# Predictions of a model fitted to DFT

Calculations on a Fm-3m Pt(100)/Pnma MgB4(100) junction with ML-r²SCAN+rVV10 yield a shortest interatomic distance across the interface of 2.13 angstrom.
With ML-r²SCAN+rVV10, we obtain for a P-3m1 Sb2Te(0001)/P6_3/mmc MoTe2(0001) junction a shortest interatomic distance across the interface of 3.71 angstrom.
Calculations on an Im-3m Ra(110)/P-43m Cu3TaTe4(100) junction with ML-r²SCAN+rVV10 yield a shortest interatomic distance across the interface of 3.05 angstrom.
Calculations on a P6_3/mmc Zn(0001)/P-3m1 CaO2H2(0001) junction with ML-r²SCAN+rVV10 yield a shortest interatomic distance across the interface of 2.42 angstrom.
With ML-r²SCAN+rVV10, we obtain for a P2_12_12_1 Ag2GeO3(001)/Pm-3m CsPbF3(110) junction a shortest interatomic distance across the interface of 2.09 angstrom.
Calculations on a R-3m RbLuS2(0001)/I-42d AgAlS2(101) junction with ML-r²SCAN+rVV10 yield a shortest interatomic distance across the interface of 3.29 angstrom.
Calculations on Fm-3m KCl(100) on Cmc21 Cs2S3(110) with ML-r²SCAN+rVV10 yield a shortest interatomic distance across the interface of 3.17 angstrom.
With ML-r²SCAN+rVV10, we obtain for a Cmcm CaAg(001)/Pnma Ca2Ge(100) junction a shortest interatomic distance across the interface of 2.83 angstrom.
Calculations on an I4_1/amd YSi2(001)/P4_2/mnm TiO2(100) junction with ML-r²SCAN+rVV10 yield a shortest interatomic distance across the interface of 1.71 angstrom.
With ML-r²SCAN+rVV10, we obtain for a P-62m SrAs(10-10)/Pnma SnS(100) junction a shortest interatomic distance across the interface of 2.72 angstrom.
Calculations on a Fm-3m Ba2MgWO6(110)/I4/mmm Ca4As2O(001) junction with ML-r²SCAN+rVV10 yield a shortest interatomic distance across the interface of 2.24 angstrom.
Calculations on a Fd-3m ZnGa2O4(110)/I-42d SiO2(110) junction, fit 2 with ML-r²SCAN+rVV10 yield a shortest interatomic distance across the interface of 1.67 angstrom.
With ML-r²SCAN+rVV10, we obtain for a P6_3/mmc Ru(0001)/P-6m2 MoP(10-10) junction a shortest interatomic distance across the interface of 2.24 angstrom.
Calculations on Fm-3m Rb2O(100) on Pnma GeS(100) with ML-r²SCAN+rVV10 yield a shortest interatomic distance across the interface of 3.47 angstrom.
With ML-r²SCAN+rVV10, we obtain for a Pnma PbBr2(101)/Pnna GeAsSe(001) junction a shortest interatomic distance across the interface of 3.34 angstrom.
With ML-r²SCAN+rVV10, we obtain for Fm-3m YSb(100) on Pm-3m BaSnO3(110) a shortest interatomic distance across the interface of 2.12 angstrom.